- Sr16In8O23 (P-1): ML-r2SCAN+U net magnetic moment 0.00 μB per atom
- tetragonal Sc2Hf2Au2N (I4/mmm): ML-r2SCAN meta-GGA elastic constant (C44) 55 GPa